{"formula": "BeNiHfS4(0 0 1) surface", "sg": "Pnma", "case": "from the bulk band edges", "xc": "ML-HSE06", "valence band maximum below the vacuum level [eV]": 6.49}
{"formula": "Li5Sr2Al5", "sg": "P-6m2", "xc": "ML-r2SCAN", "modulus of rigidity [GPa]": 24.4}